Machine-learning estimates, not calculations

Crystal  Functional  Remark  Ideal work of separation [J/m2]
P63/mmc Mg(0001) on Pm-3m PbTiO3(110)  surrogate r²SCAN+rVV10  this method failed a lab check: work of separation  1.9
I4/mmm In(001) grown on P-6m2 WN(10-12)  surrogate r²SCAN+rVV10  -  2.66
Cmcm TaB(001) on P63/mmc YCuO2(11-22)  surrogate r²SCAN+rVV10  this method failed a lab check: work of separation  2.61
Pm-3m TmIn3(111) on Fm-3m Al(111)  surrogate r²SCAN+rVV10  -  1.6
Pmmn RuB2(100) grown on P6/mmm HfB2(0001)  surrogate r²SCAN+rVV10  -  5.16
W(110)/BaF2(110) interface  surrogate r²SCAN+rVV10  this method failed a lab check: a work of adhesion's change between two substrates  0.61
Pm-3m ZrRu(100) grown on Pm-3m YMg(100)  surrogate r²SCAN+rVV10  -  3.77
Pm-3m TiTc(111) grown on P6/mmm YGa2(0001)  surrogate r²SCAN+rVV10  -  4.65
Fm-3m Pd(100) grown on I4/mcm Mo5Si3(100)  surrogate r²SCAN+rVV10  -  4.59
Ru(0001)/LaGaO3(120) interface  surrogate r²SCAN+rVV10  this method failed a lab check: a work of adhesion's change between two substrates  1.71
C2/m Nb2Se(100) grown on P63/mmc MoTe2(0001)  surrogate r²SCAN+rVV10  this method failed a lab check: work of separation  0.81
P-3m1 Ni2In3(10-10) grown on I41/amd Mo2N(101)  surrogate r²SCAN+rVV10  -  4.11
Pt3Sn(111) on LaOBr(001) (matlockite structure)  surrogate r²SCAN+rVV10  this method failed a lab check: a work of adhesion's change between two substrates  0.43
P63/mmc MgMoN2(0001) grown on Fd-3m CoCr2O4(111)  surrogate r²SCAN+rVV10  -  1.88
P42/mnm IrO2(110) grown on Pnnm RuAs2(101)  surrogate r²SCAN+rVV10  this method failed a lab check: work of separation  2.48
Fm-3m YB12(100) grown on Fm-3m Cs2PbCl6(100)  surrogate r²SCAN+rVV10  this method failed a lab check: work of separation  0.43
P63/m Nb3Se4(10-10) grown on F-43m LiZnN(110)  surrogate r²SCAN+rVV10  this method failed a lab check: work of separation  1.89
Sc(0001)/ZrC(001) interface  surrogate r²SCAN+rVV10  this method has passed no lab check, and failed one on pairs that react  2.85
Fm-3m Rh(100) grown on Immm RbO(013)  surrogate r²SCAN+rVV10  this method failed a lab check: work of separation  0.47
Pm-3n Nb3Ge(100) on Fd-3m C(100)  surrogate r²SCAN+rVV10  this method failed a lab check: work of separation  5.33
Pm-3m SrMg(110) grown on Pmn21 Te2SO7(010)  surrogate r²SCAN+rVV10  this method failed a lab check: work of separation  1.27
Fm-3m Cs2GeF6(111) on P63/m Ba4Ta2O9(0001)  surrogate r²SCAN+rVV10  -  0.39
R-3c Al2O3(0001) grown on P-62m CaAgP(10-10)  surrogate r²SCAN+rVV10  -  1.92
Fm-3m ThP(100) on I4/mcm Fe2B(101)  surrogate r²SCAN+rVV10  -  2.69